Estimated by a model fitted to DFT

Crystal, Theory, Remark, Ideal work of separation [J m-2]
tetragonal PrOI(001)/rhombohedral RbTmO2(0001) stack, ML-predicted r²SCAN+rVV10, -, 0.15
cubic VH2(111)/cubic Si(111) stack, ML-predicted r²SCAN+rVV10, this method failed a lab check: work of separation, 1.88
Al(001) on Ti2N(101) (anti-rutile structure), ML-predicted r²SCAN+rVV10, "this method has passed no lab check, and failed one on pairs that react", 2.93
Au(111) coating on antifluorite-type Na2O(110), ML-predicted r²SCAN+rVV10, this method failed a lab check: a work of adhesion's change between two substrates, 0.91
P-3m1 SrZn2As2(0001) on P42/nmc HfO2(101), ML-predicted r²SCAN+rVV10, -, 0.79
bcc Na(100)/trigonal BaMg2Bi2(0001) stack, ML-predicted r²SCAN+rVV10, this method failed a lab check: work of separation, 0.57
cubic TiW(111) [bcc (111)]/orthorhombic CuTe(001) stack, ML-predicted r²SCAN+rVV10, -, 2.46
hexagonal Sc2O2S(0001)/cubic InAs(100) stack, ML-predicted r²SCAN+rVV10, -, 0.49
rhombohedral CaMgC2O6(10-11)/α-Cr2O3(01-12) stack, ML-predicted r²SCAN+rVV10, -, 1.1
rhombohedral Ti8C5(01-12)/bcc V(110) stack, ML-predicted r²SCAN+rVV10, -, 4.16
Cmcm ZrGe2(001) on R-3m HgIn(01-12), ML-predicted r²SCAN+rVV10, -, 1.26
hexagonal Ru(10-11)/fcc Cu(111) stack, ML-predicted r²SCAN+rVV10, -, 3.98
I4/mmm TiGa3(101) on Pnma Ni2Ge(100), ML-predicted r²SCAN+rVV10, -, 3.02
P-6m2 TaN(10-11) on F-43m CdS(110), ML-predicted r²SCAN+rVV10, this method failed a lab check: work of separation, 2.46
Fm-3m CaSe(100) on Ima2 Sr2In2O5(100), ML-predicted r²SCAN+rVV10, -, 1.07
P21/m ZrSe3(001) on F-43m CuI(110), ML-predicted r²SCAN+rVV10, -, 0.21
cubic MgAu(110)/α-V3S(100) stack, ML-predicted r²SCAN+rVV10, -, 2.33
I4/m Nb5Te4(100) on Fm-3m Cs2SnCl6(110), ML-predicted r²SCAN+rVV10, this method failed a lab check: work of separation, 0.44
cubic antiperovskite Ca3PN(100)/orthorhombic InBr(010) stack, ML-predicted r²SCAN+rVV10, -, 1.02
cubic LuPd(110)/tetragonal Cu2HgGeS4(103) stack, ML-predicted r²SCAN+rVV10, this method failed a lab check: work of separation, 2.15
CaCu5-type ThIr5(11-21)/tetragonal Cu2ZnGeSe4(101) stack, ML-predicted r²SCAN+rVV10, this method failed a lab check: work of separation, 2.98
TaN(11-20) (P-62m)/tetragonal PaAs2(001) stack, ML-predicted r²SCAN+rVV10, -, 1.38
cuprite Cu2O(111)/cubic PbSe(110) stack, ML-predicted r²SCAN+rVV10, -, 0.94
hexagonal Ti3Se4(10-10)/hexagonal SrAs(10-10) stack, ML-predicted r²SCAN+rVV10, this method failed a lab check: work of separation, 1.43
hexagonal Cr2AlC(0001)/tetragonal GeO2(100) stack, ML-predicted r²SCAN+rVV10, this method failed a lab check: work of separation, 3.17
tetragonal Pb2ZrTiO6(110) [perovskite (100)]/chalcopyrite MgGeAs2(100) stack, ML-predicted r²SCAN+rVV10, -, 1.41
bcc Mo(110)/B1 NaI(100) stack, ML-predicted r²SCAN+rVV10, this method failed a lab check: work of separation, 0.65
AlB2-type ThNi2(10-10)/monoclinic HfTe3(001) stack, ML-predicted r²SCAN+rVV10, -, 2.08
Cu3Au(111) coating on lithium metasilicate-type Li2SiO3(100), ML-predicted r²SCAN+rVV10, this method failed a lab check: a work of adhesion's change between two substrates, 0.56
fluorite-type PrH2(110)/antifluorite Ir2P(110) stack, ML-predicted r²SCAN+rVV10, -, 3.31
Al(001) coating on rock salt-type BaO(001), ML-predicted r²SCAN+rVV10, this method failed a lab check: a work of adhesion's change between two substrates, 1.07
tetragonal Hf2Si(001)/L10 MnPt(001) stack, ML-predicted r²SCAN+rVV10, -, 4.29